Estimated by a model fitted to DFT

I4/mcm Mo2B(001) on I41md TaP(103) by estimated r2SCAN+rVV10 -> separation work 4.22 J/m²
Zr$_{5}$Te$_{4}$ (100) deposited on PrAlO$_{3}$ (01$\bar{1}$2) by estimated r2SCAN+rVV10 (remark: this method failed a lab check: work of separation) -> separation work 0.77 J/m²
ScAl$_{3}$ (100) deposited on Cu$_{2}$ZnSnSe$_{4}$ (100) by estimated r2SCAN+rVV10 (remark: this method failed a lab check: work of separation) -> separation work 1.74 J/m²
Ba$_{2}$In$_{2}$O$_{5}$ (100) deposited on Ba$_{2}$ZrO$_{4}$ (001) by estimated r2SCAN+rVV10 -> separation work 1.3 J/m²
Na (110) deposited on Sr-terminated SrVO$_{3}$ (001) by estimated r2SCAN+rVV10 (remark: this method has passed no lab check, and failed one on pairs that react) -> ideal work of separation (W$_{sep}$) 0.46 J/m²
NaBr (100) deposited on FeSe$_{2}$ (101) by estimated r2SCAN+rVV10 -> separation work 0.45 J/m²
Fd-3m TiW(110) [bcc (110)] on R3c BiAlO3(11-20) by estimated r2SCAN+rVV10 (remark: this method failed a lab check: work of separation) -> separation work 3.76 J/m²
TmIn$_{3}$ (100) deposited on KBr (100) by estimated r2SCAN+rVV10 (remark: this method failed a lab check: work of separation) -> separation work 0.58 J/m²